Estimates from a network trained on simulations for known or invented materials

calcium tungstate(110) surface (space group F-43m) / ML-DFT (r2SCAN) / ionization potential 7.5 eV
potassium thiogallate(010) surface (space group Ibam) / ML-DFT (r2SCAN) / ionization potential 5.1 eV
SrHfN2 (space group P4/nmm), (101) surface / ML-r2SCAN+rVV10 / ionization potential 3.2 eV
CoFe2S3(010) surface (space group Pmmn) / ML-DFT (r2SCAN) / ionization potential 5.4 eV
O4TcY(112) surface (space group I41/amd) / ML-DFT (r2SCAN) / ionization potential 5.2 eV
Ca2MoO5(001) surface (space group C2) / ML-DFT (r2SCAN) / ionization potential 5.4 eV
Ba(S2)2 (space group P-1), (10-1) surface / ML-DFT (r2SCAN) / ionization potential 4.9 eV
calcium hydroxide(0001) surface (space group P-3m1) / ML-r2SCAN+rVV10 / ionization potential 5.1 eV
Au2F8Sr(101) surface (space group I422) / ML-DFT (r2SCAN) / ionization potential 8.5 eV
Cu(BrO3)2 (space group I41/a), (101) surface / ML-r2SCAN+U / ionization potential 7.7 eV
AcCu2F5Sr2Te2(102) surface (space group P4/nmm) / ML-DFT (r2SCAN) / ionization potential 3.2 eV
K2Se4SiZn(001) surface (space group Fddd) / ML-r2SCAN+rVV10 / ionization potential 5.0 eV
MgO16W4Zn3(11-26) surface (space group R-3) / ML-DFT (r2SCAN) / ionization potential 7.9 eV
arsenic(100) surface (space group C2/m) / ML-r2SCAN+D4 / ionization potential 5.2 eV
RbNbPb2O5 (space group Pm-3m), (211) surface / ML-r2SCAN+rVV10 / ionization potential 5.1 eV
AgCsHfSe3(101) surface (space group P21/m) / ML-r2SCAN+rVV10 / ionization potential 3.4 eV